Crystal  Space group  System  Method  Remark  Result
interface between Re (0001) and KTaO3 (110) (cubic perovskite type)  -  -  ML-r2SCAN+rVV10 with HSE06 band edges  -  n-type SBH -0.2 eV
hexagonal HfAlCu5Sn  No. 194  Cu–Sn antisite pair, charge: 0  ML-r²SCAN  -  close anti-site pair energy 1.3 eV
(411)-oriented orthorhombic Y6RhSe2 surface  No. 62  -  ML-r2SCAN+rVV10  -  work function Φ 3.2 eV
triclinic C18H18BNO  No. 2  -  ML-r2SCAN+rVV10  -  electron effective mass m* 6 m_e
amorphous Ti oxynitride with 49% N  -  -  ML-r2SCAN with HSE06's shift  a learned potential made the glass; this method failed a lab check  predicted Tauc gap energy E_T 2.9 eV
monoclinic Ba2Mg2O4(SeO3)3  No. 14  -  ML-r²SCAN  -  effective hole mass 12 m_e
InCoNi3Ru  P2221  -  ML-GGA-PBEsol  -  ρ(300 K) 28 μΩ cm
orthorhombic Ca4La8Ni3Pt9  No. 20  -  ML-r²SCAN  -  compression modulus 74 GPa
monoclinic C17H17NO  No. 4  -  ML-r²SCAN  -  high-frequency dielectric constant ε_∞ (r2SCAN) 2.8
tetragonal Hf6Zr4Zn5Co8Pd2  No. 127  Co–Zn antisite pair, charge: 0  ML-r²SCAN  -  close anti-site pair energy 0.3 eV
Y2MgPdO6  R-3  -  ML-r²SCAN  -  mean κ_lat at room temperature with no phonon–isotope scattering (r2SCAN phonon BTE) 2.6 W/(m·K)
a-Si0.43Y0.42Ta0.15O1.052N0.542  -  -  ML-r²SCAN  a learned potential made the glass  predicted band gap including tail states 3.0 eV
Si1−xGex (x = 0.1875)–Si1−xSnx (x = 0.125) heterointerface, coherently strained to (110)-oriented Si0.25Ge0.75  -  -  ML-HSE06 with spin–orbit coupling  this method failed a lab check  valence-band offset (Si0.8125Ge0.1875 minus Si0.875Sn0.125) -0.1 eV
Cr3Mo gate on a-HfO2, with 4.5 O/nm² at the interface  -  -  ML-r²SCAN  a learned potential made the glass; this method failed a lab check  effective metal work function 4.2 eV
Sr3Mn2Ge4O14  C2  -  ML-r2SCAN+U  -  predicted electronic band gap 1.6 eV
orthorhombic Mg3VN3  No. 63  neutral N-site vacancy, N-rich  ML-r²SCAN  -  formation enthalpy 3.4 eV
amorphous 32.4La2O3–37.2HfO2–24.8SiO2–5.5Sc2O3 (mol%)  -  -  ML-r2SCAN+rVV10  a learned potential made the glass  Young modulus 95 GPa
Cs3ScBi2S6  C2/m  -  ML-r2SCAN+rVV10  -  formation energy per atom -1.3 eV per atom
rhombohedral CdIn31P31Te  No. 160  temperature: 300  ML-r2SCAN+rVV10  -  mean κ_lat at room temperature with no phonon–isotope scattering (r2SCAN phonon BTE) 21 W/(m·K)
AgVNO5  P21/c  -  ML-r2SCAN+U+rVV10 and HSE06  -  ε_∞ 3.9
amorphous Ge29S37Se34  -  -  ML-r2SCAN+rVV10  a learned potential made the glass  ρ 3.3 g/cc
(211)-oriented tetragonal CaFe2Sb2 surface  No. 139  -  ML-r²SCAN  -  specific surface energy 0.5 J m⁻²
a-Ge5Sb7Te71Se17  -  -  ML-r2SCAN+rVV10  a learned potential made the glass  ρ 5.5 g/cc
(0001)-oriented rhombohedral Pt3Hf2 surface  No. 167  -  ML-r²SCAN  -  specific surface energy 1.7 J m⁻²